Formula & Space group & System & Functional & Remark & Result \\
\hline
trigonal Sr2SF2 & P-3m1, trigonal & - & ML-HSE & - & predicted energy gap 4.70 eV \\
triclinic Nd2Sb4O9 & P-1, triclinic & V_O center & ML-r2SCAN with HSE06 band edges & further charges may be stable; 4f levels left out & (0/-) level relative to the valence band maximum 3.10 eV \\
(20-1) monoclinic LiCdAlO3 surface & Cm, monoclinic & - & ML-r2SCAN+rVV10 & - & VBM depth below vacuum 6.03 eV \\
As8S9 & P2/c & interstitial H & an ML model of the study of a defect (r2SCAN+rVV10, against HSE06's band edges) & further charges may be stable & defect formation energy for a midgap Fermi level, minimized over the allowed atomic chemical potentials 1.35 eV \\
(100) cubic Y2Sc4Mn12Tl9As18 surface & Fm-3m, cubic & - & ML-r2SCAN+rVV10 & - & workfunction 4.04 eV \\
Ru(0001) on CoSi2(110) (fluorite structure) & - & - & ML-r2SCAN+rVV10 & this method failed a lab check & W_sep 4.76 J m-2 \\
tetragonal AgGe3BiTe6 & P4/mbm, tetragonal & - & ML-HSE06+D3 & - & predicted energy gap 0.00 eV \\
La(111)/ZrC(110) (rock salt structure) & - & - & ML-r2SCAN+rVV10 & this method failed a lab check & W_sep 3.58 J m-2 \\